ML-r2SCAN+rVV10 gives In12SeSO24 (P-1) a G of 65 GPa.
ML-r2SCAN meta-GGA gives CaFe₂RuB₂ (R3̄m, No. 166) a G of 77 GPa.
ML-DFT (PBEsol) gives CrNi2 (Fd-3m) a G of 115 GPa.
ML-r2SCAN+rVV10 gives In₆Ge₈Sb₂Te₁₅Se₅ (Imm2, No. 44) a G of 19 GPa.
ML-r2SCAN meta-GGA predicts that ScV₄N₅ (I4/m, No. 87) has a G of 181 GPa.
ML-r2SCAN meta-GGA predicts that Ag₂₄S₈ClF₇ (R3, No. 146) has a G of 8 GPa.
ML-r2SCAN meta-GGA predicts that Zr₃Zn₃Fe₉Ni₂Pt₃ (I4̄m2, No. 119) has a G of 60 GPa.
ML-r2SCAN meta-GGA predicts that Ga₂Fe₃Ag₂Pd₂Pt₂ (P4̄, No. 81) has a G of 41 GPa.
ML-r2SCAN meta-GGA gives Gd₃ZrO (Pm3̄m, No. 221) a G of 37 GPa.
ML-r2SCAN meta-GGA predicts that Y₃Hf₂Al₁₇Ni₃ (P3̄m1, No. 164) has a G of 76 GPa.
ML-r2SCAN+rVV10 gives Ba3YHg2TeO7 (Imm2) a G of 31 GPa.
ML-r2SCAN meta-GGA predicts that ZrNi₄Ag (F4̄3m, No. 216) has a G of 91 GPa.